Estimates, from a fitted model

For each compound: ML-estimated total thermal conductivity [W/(m K)]; ML-estimated characteristic Debye temperature [K]
Mg2BrN | 4.70 454
Sc2Ge2O7 | 7.2 564
Sr3In12WS23 | 1.03 242
YbZn2Au4 | 24.3 171
zinc copper sulfide ZnCu3S4 | 13.1 308
Ca5I3O12F | 1.21 329
Rb6OsS2Br18 | 0.494 122
Cd0.4Mn0.6Te | 1.63 166